Rough figures, taken from calculations and perturbed at random

* 4H-silicon carbide, N_C–Si_C pair: approximate HSE06 hybrid DFT binding energy (positive if they attract) (N_C(+1) + Si_C(0) → N_C–Si_C(+1)) 0.37 eV
* bixbyite In2O3 in Ia-3, Mg on In's site next to Mg on In's site: approximate HSE06 hybrid DFT (remark: the host may rearrange around Mg_In–Mg_In(+1)) transition level above valence band (+1/0) 0.3 eV
* orthorhombic hafnia (HfO₂) in Pca2₁, orthorhombic, La_Hf–Ta_Hf pair: approximate HSE06 hybrid DFT binding energy (positive if they attract) (La_Hf(-1) + Ta_Hf(-2) → La_Hf–Ta_Hf(-3)) -0.01 eV
* aluminum nitride (AlN), B_Al–Sc_Al pair: approximate HSE06 hybrid DFT transition level above valence band (+1/0) 0.93 eV
* monoclinic gallium(III) oxide, In_Ga–N_O pair: approximate HSE06 hybrid DFT binding energy (positive if they attract) (In_Ga(0) + N_O(0) → In_Ga–N_O(0)) 0.11 eV